P1 Sb1 Sn1 (space group Pbam, no. 55)
functional: ML-HSE06
estimated band gap: 0.9 eV

Mg1 Mn1 Rh1 Ta1 (space group F-43m, no. 216)
functional: ML-HSE06
estimated band gap: 0.0 eV

Co3 Pb1 S2 Sn1 (space group R-3m, no. 166)
functional: ML-HSE06
estimated band gap: 0.1 eV

Ca3 La2 Mo2 O17 P2 (space group P21/c, no. 14)
functional: ML-DD-r²SCANH with spin-orbit coupling
estimated band gap: 6.4 eV

Ir1 O6 Pb2 (space group Pbcn, no. 60)
functional: ML-HSE06
estimated band gap: 0.2 eV

NaFeSiS4 (space group I-4)
functional: ML-HSE06
estimated band gap: 2.5 eV

Ba1 Mg1 O16 Zr7 (space group P1, no. 1)
functional: ML-PBE0
estimated band gap: 6.3 eV

Ca1 Mg1 O12 Te2 Zr2 (space group C2/m, no. 12)
functional: ML-HSE06
estimated band gap: 4.5 eV

Ga1 Mo1 Sn2 (space group P42/mnm, no. 136)
functional: ML-HSE06
estimated band gap: 0.1 eV

Ag3 Br2 F6 Ti1 (space group C2/m, no. 12)
functional: ML-HSE06
estimated band gap: 0.0 eV

Ba3Tb2Mn3BiO13 (space group Fm-3m)
functional: ML-HSE06
remark: 4f levels left out
estimated band gap: 0.0 eV

Rb5TlS4 (space group Pmn21)
functional: ML-HSE06
estimated band gap: 2.6 eV

Zn4TeS3 (space group Pmm2)
functional: ML-DD-RSH-CAM with spin-orbit coupling
estimated band gap: 2.4 eV

Ag3 Au2 Te5 (space group P-3m1, no. 164)
functional: ML-HSE06
estimated band gap: 0.0 eV

O6 Pr1 Sr2 Ta1 (space group P21/c, no. 14)
functional: ML-HSE06
remark: 4f levels left out
estimated band gap: 5.3 eV

Cu2 Hg3 S6 Si1 (space group P212121, no. 19)
functional: ML-HSE06
estimated band gap: 1.4 eV